Estimated by a model fitted to DFT

formula & symmetry & system & method & result \\
\hline
4H-SiC & P63mc & Lu on C's site next to Mg on C's site & ML-estimated HSE06 & binding energy (positive if they attract) (Lu_C(+1) + Mg_C(+1) → Lu_C–Mg_C(+2)) 2.16 eV \\
wurtzite GaN & P63mc & C on Ga's site next to Y on Ga's site & ML-predicted HSE06 & binding energy (positive if they attract) (between neutral defects) 0.75 eV \\